Surrogate-model predictions for materials that may not exist (not calculations)

## CdSe/Cd₀.₆₂₅Mg₀.₃₇₅Se heterostructure, strained to ZnSe₀.₁₈₇₅Te₀.₈₁₂₅ (110)
ML-HSE06+SOC results
remark: this method failed a lab check
conduction-band offset (second layer minus the first layer): 0.40 eV

## AlP₀.₈₇₅Sb₀.₁₂₅/Al₀.₃₇₅Ga₀.₆₂₅As heterostructure, strained to Si₀.₂₅Ge₀.₇₅ (001)
ML-HSE06+SOC results
remark: this method failed a lab check
conduction-band offset (second layer minus the first layer): 0.58 eV

## AlAs₀.₂₅P₀.₇₅/Si₀.₉₀₆₂₅Sn₀.₀₉₃₇₅ heterostructure, strained to GaAs (110)
ML-HSE06+SOC results
remark: this method failed a lab check
conduction-band offset (second layer minus the first layer): -0.11 eV

## AlAs₀.₁₈₇₅Sb₀.₈₁₂₅/AlAs₀.₂₅Sb₀.₇₅ heterostructure, strained to AlSb (001)
ML-HSE06+SOC results
remark: this method failed a lab check
conduction-band offset (second layer minus the first layer): -0.07 eV

## MgS0.3125Te0.6875/MgS0.875Te0.125 on GaAs(001)
ML-HSE06+SOC results
remark: this method failed a lab check
conduction-band offset (second layer minus the first layer): 0.13 eV

## Zn₀.₈₇₅Cd₀.₁₂₅Se₀.₆₈₇₅Te₀.₃₁₂₅/In₀.₂₅Ga₀.₇₅Sb heterostructure, strained to InP (110)
ML-HSE06+SOC results
remark: this method failed a lab check
conduction-band offset (second layer minus the first layer): 0.03 eV

## In0.1875Al0.8125As0.5P0.5/AlAs0.875P0.125 on GaAs(001)
ML-HSE06+SOC results
remark: this method failed a lab check
conduction-band offset (second layer minus the first layer): 0.01 eV

## In0.625Ga0.375As/In0.6875Al0.3125As0.75Sb0.25 on InP(001)
ML-HSE06+SOC results
remark: this method failed a lab check
conduction-band offset (second layer minus the first layer): 0.40 eV

## In₀.₁₂₅Al₀.₈₇₅N/ZnO heterostructure, strained to Al₀.₇₅Ga₀.₂₅N (101̄0)
ML-HSE06+SOC results
remark: this method failed a lab check
conduction-band offset (second layer minus the first layer): -0.91 eV

## GaP₀.₃₁₂₅Sb₀.₆₈₇₅/In₀.₂₅Al₀.₇₅As₀.₆₈₇₅P₀.₃₁₂₅ heterostructure, strained to GaAs (001)
ML-HSE06+SOC results
remark: this method failed a lab check
conduction-band offset (second layer minus the first layer): -0.12 eV

## In0.75Al0.25As0.3125P0.125Sb0.5625/In0.1875Al0.0625Ga0.75Sb on AlAs0.25Sb0.75(001)
ML-HSE06+SOC results
remark: this method failed a lab check
conduction-band offset (second layer minus the first layer): 0.27 eV

## In₀.₆₈₇₅Ga₀.₃₁₂₅P/In₀.₅₆₂₅Al₀.₄₃₇₅As heterostructure, strained to Al₀.₅Ga₀.₅As (001)
ML-HSE06+SOC results
remark: this method failed a lab check
conduction-band offset (second layer minus the first layer): 0.06 eV

## Si₀.₃₇₅Ge₀.₅₉₃₇₅Sn₀.₀₃₁₂₅/Si heterostructure, strained to Si₀.₉₆₈₇₅Sn₀.₀₃₁₂₅ (001)
ML-HSE06+SOC results
remark: this method failed a lab check
conduction-band offset (second layer minus the first layer): -0.29 eV

## InAs₀.₈₁₂₅P₀.₁₈₇₅/In₀.₇₅Al₀.₂₅P heterostructure, strained to InP (001)
ML-HSE06+SOC results
remark: this method failed a lab check
conduction-band offset (second layer minus the first layer): 0.72 eV

## Al₀.₃₇₅Ga₀.₆₂₅As₀.₆₈₇₅P₀.₃₁₂₅/AlAs₀.₉₃₇₅Sb₀.₀₆₂₅ heterostructure, strained to GaAs (001)
ML-HSE06+SOC results
remark: this method failed a lab check
conduction-band offset (second layer minus the first layer): -0.21 eV

## In0.75Al0.125Ga0.125As/AlAs on GaAs(001)
ML-HSE06+SOC results
remark: this method failed a lab check
conduction-band offset (second layer minus the first layer): 0.53 eV